{"formula": "(SiO2)0.838(Nb2O5)0.047(MgO)0.063(ZrO2)0.052 glass", "xc": "ML-r2SCAN+rVV10", "remark": "a learned potential made the glass", "energy of formation [eV per atom]": -2.97}
{"formula": "CaGa2As2(210) surface", "sg": "P2/m", "xc": "ML-r2SCAN", "meta-GGA (r2SCAN) adsorption energy for *H [eV]": 0.30}
{"formula": "Cd5OS4", "sg": "I-4m2", "case": "cadmium-site lithium (LiCd)", "xc": "ML-r2SCAN with HSE06 band edges", "remark": "further charges may be stable", "transition level ε(0/-) measured from the VBM [eV]": 0.71}
{"formula": "(Sm,C)Ox-inserted amorphous SiO2/HfO2 (inserted cations: 75% Sm, 25% C)", "xc": "ML-r2SCAN", "remark": "a learned potential made the glass; this method failed a lab check; the HfO2 is largely crystalline", "threshold voltage shift [V]": -0.465}
{"formula": "Li2Sc2O", "sg": "Fd-3m", "case": "(100) surface", "xc": "ML-r2SCAN+rVV10", "surface energy σ [J/m2]": 0.82}
{"formula": "Er2ZrS5", "sg": "Pnma", "xc": "ML-G0W0 with spin-orbit coupling", "remark": "4f levels left out", "estimated band gap [eV]": 2.24}
{"formula": "Y2ScMg", "sg": "Imm2", "xc": "ML-PBEsol", "ρ(300 K) [micro-ohm cm]": 81}
{"formula": "ScCo2Ge2", "sg": "I4/mmm", "xc": "ML-r2SCAN", "remark": "without LO-TO splitting", "highest phonon wavenumber at q = 0 (without LO–TO splitting) [cm⁻¹]": 322}
{"formula": "InxAl1−xSb (x = 0.5)/CdTe heterojunction on a (001) CdTe substrate", "xc": "ML-HSE06+SOC", "remark": "this method failed a lab check", "conduction-band edge of CdTe above that of In0.5Al0.5Sb [eV]": -0.12}
{"formula": "Ge2Se3", "sg": "R-3m", "case": "(11-26) surface", "xc": "ML-r2SCAN+rVV10", "work function [eV]": 5.04}
{"formula": "NaY3Si2O8F2", "sg": "C2/c", "xc": "ML-r2SCAN", "shear modulus [GPa]": 63}
{"formula": "NbAs(001) [I41md]/SiO2(01-11) [P3221] interface", "xc": "ML-r2SCAN+rVV10", "remark": "this method failed a lab check", "separation work [J/m2]": 2.44}
{"formula": "(Pm,Ce)Ox-inserted amorphous SiO2/HfO2 (inserted cations: 75% Pm, 25% Ce)", "xc": "ML-r2SCAN", "remark": "a learned potential made the glass; this method failed a lab check; the HfO2 is largely crystalline", "threshold voltage shift [V]": -0.526}
{"formula": "Sb(0001) on SnO2(110) (rutile structure)", "xc": "ML-r2SCAN+rVV10", "remark": "this method failed a lab check", "ideal work of separation (W_sep) [J/m2]": 0.68}
{"formula": "AuIn8As7S32", "sg": "P1", "case": "Co on In's site, in the growth that favours it most", "xc": "ML-r2SCAN+rVV10 with HSE06 band edges", "remark": "further charges may be stable", "defect formation energy with EF halfway between the VBM and CBM [eV]": 0.86}
{"formula": "BaSeS3", "sg": "Pnma", "xc": "ML-r2SCAN and r2SCAN+rVV10", "static relative permittivity": 11.0}
{"formula": "(Y2O3)0.562(HfO2)0.438 glass", "xc": "ML-r2SCAN+rVV10", "remark": "a learned potential made the glass", "Young's modulus [GPa]": 121}
{"formula": "PtAuAsS2", "sg": "Cmc21", "case": "(110) surface, from the bulk band edges", "xc": "ML-HSE06", "ionization potential [eV]": 5.57}
{"formula": "AgSbTe", "sg": "Pnma", "xc": "ML-r2SCAN", "estimated band gap [eV]": 0.00}
{"formula": "Sc2WO6", "sg": "P212121", "case": "scandium hopping between interstitial positions, ion charge: 3, path: the easiest", "xc": "ML-r2SCAN on a learned potential's paths", "diffusion energy barrier [eV]": 1.20}
{"formula": "Si0.55Y0.26Sc0.19O1.427N0.232 glass", "xc": "an ML model of a learned potential", "density [g/cm^3]": 3.48}
{"formula": "ZnGa2GeN4", "sg": "P321", "xc": "ML-r2SCAN", "estimated band gap [eV]": 1.89}
{"formula": "TaAl3 on Si(111)", "xc": "ML-r2SCAN with HSE06 band edges", "remark": "this method failed a lab check", "n-SBH [eV]": 0.52}
{"formula": "film of Hf2Cu on β-Ga2O3(001)", "xc": "ML-r2SCAN with HSE06 band edges", "remark": "this method failed a lab check", "n-SBH [eV]": -0.07}